Rough figures, taken from calculations and perturbed at random

With approximate HSE06, we obtain for an extra C atom between lattice sites adjacent to the S_Si substitutional defect in diamond cubic Si (remark: S_Si–C_i(0) can rearrange into a lower defect; S_Si–C_i(0) has rearranged away from the named sites; S_Si–C_i can rearrange into a lower defect) a neutral-state association energy of 2.96 eV.
With approximate HSE06, we obtain for a nearest-neighbor pair of a H_i interstitial and a N atom occupying an O site in alpha-quartz SiO2 in P3221 a complex binding energy for total charge 0 of 3.54 eV.
With approximate HSE06, we obtain for the Si vacancy paired with an extra, interstitial H atom in 4H-SiC (remark: v_Si–H_i can rearrange into a lower defect; v_Si can rearrange into a lower defect) a binding energy with the Fermi level at the valence band's top of 3.08 eV.